Estimates, from a fitted model

Table. ML-estimated band gap [eV].
FeSe4Cl2O4: 2.19
RbAg5Te3 (rubidium silver telluride): 0.61
Ag2EuTiO4 (silver europium titanium oxide): 2.31
Tm4Ge2S3O7: 3.27
BiPdTe0.9Cr0.1O6: 1.61
K3BaAg7S6: 1.55
Na0.25Li0.75Br (sodium lithium bromide) (Fm-3m): 7.14
PGa0.9In0.1: 2.24
Cs0.08Bi3.92Se3Te3: 0.24
Cs3Sb1.6Bi0.4Cl9: 2.84
CaNaB5O9: 5.41
Zn3WO5.98C0.02: 3.50
Sr3Cu0.9Ca0.1PtO6: 1.76
As0.8P0.2: 0.36
K2Ga2GeS6 (Fdd2): 3.22
CsEr2GeS7: 2.80
KLaBr6 (potassium lanthanum bromide): 2.87
Sc2BeGePdSe7: 1.18
CuSe3I0.09S0.91: 1.37
Sr0.15Ba0.85CuPO4F (P212121): 3.01
Cs2Cr3ZnS8 (cesium chromium zinc sulfide): 1.33
Nd1.68Sm0.32Ir2O7 (neodymium samarium iridium oxide): 0.15
Ca3Er2(PS4)4: 2.97
EuPCuS6Pb2: 1.80
Y0.94Eu0.06PO4: 8.18
Bi5Cu6O4S7: 0.90
BaMn1.96Zn0.04As2: 0.83
RbNbW1.88Te0.12O7: 1.55
Nd3CoO6: 2.25
SiBeSb2: 1.17
CsGeAsO5: 4.60
Sr1.812H2.618Cl0.1Br0.9: 3.32